A fitted model's guesses for possibly hypothetical materials (not calculations)

[ML-r2SCAN meta-GGA] amorphous SiO2/HfO2 stack with an oxide layer whose cations are 50% aluminum and 50% thulium (remark: a learned potential made the glass; this method failed a lab check; the HfO2 is largely crystalline): Vt shift = -0.090 V
[ML-r2SCAN+rVV10] Ti13Cr3FeSi9As2 in P-62m: shear modulus of elasticity = 102 GPa
[ML-r2SCAN+rVV10 with HSE06 band edges] Cu3Au(111) on a GaPO4(01−12) substrate: n-SBH = 2.58 eV
[ML-r2SCAN+rVV10 with HSE06 band edges] Ga(010)/1L MoTe2 junction (remark: this method failed a lab check): n-SBH = 0.55 eV
[an ML model of a dielectric-dependent hybrid+SOC] Sr0.5Pb0.5SnO3/K0.5Na0.5Ta0.25Nb0.75O3 heterojunction on LaScO3(001) (remark: this method failed a lab check): conduction-band edge of K0.5Na0.5Ta0.25Nb0.75O3 above that of Sr0.5Pb0.5SnO3 = -0.64 eV
[ML-r2SCAN with HSE06 band edges] LaSbO4 in I4_1/amd, point defect B(i), in the growth that favours it most (remark: further charges may be stable): formation energy (EF = Eg/2) = 1.65 eV
[ML-r2SCAN meta-GGA] Sc3In on diamond(111): interfacial energy per unit area (γ_int) = 1.88 J/m²
[ML-r2SCAN+rVV10] C17H11Br2NO2 in P-1: hole mass = 7.7 mₑ
[ML-r2SCAN+rVV10] bilayer SnF4 (remark: this method failed a lab check): work of separation = 0.472 J/m²
[ML-r2SCAN with HSE06 band edges] Nb3Ga2 on diamond(110) (remark: this method failed a lab check): n-SBH = 4.26 eV
[ML-r2SCAN meta-GGA] AuRh3Co2 in P6_3/mmc: free-carrier plasma frequency = 5.17 eV
[ML-r2SCAN meta-GGA] Fe0.37Ti0.1B0.53 glass (remark: a learned potential made the glass): E_form = -0.15 eV per atom